Estimates, from a fitted model

ML-estimated modulus of rigidity [GPa]
Rb2Ca2AlF9: 25.1
Ce6Nb5Rh3O26: 61
PBrO: 7.8
Ti0.91Bi0.09: 48.4
Cu2In0.05Sn0.95O3: 32.9
DyZn6Ge6: 46.5
LaDyIn5Co: 36.3
K2TcH6 (P-3m1, trigonal): 9.8
Ti4.3018Nb0.7591Ge2.356Al0.583: 85
Cs3BiF6 (I4/mmm, tetragonal): 9.6
CeAl0.11Ni4.89: 66
CeB66: 168
Sr3Nd2Hf2Al2O13: 95
AlSn2C: 38.8
AlGeMo: 102
RbAgCO3: 13.9
Ca6Zn3Sb2Ge3N8: 51
Co3Al15Ge4: 62
FeSi0.7Ge0.3O3: 54
Ba3Si3IrN3: 33.4
Gd6Ag4W4O23: 47.0
TmTlCu3H6S8: 13.7
K3GeF7: 14.2
Sr8Ga5.66Si40.34: 45.1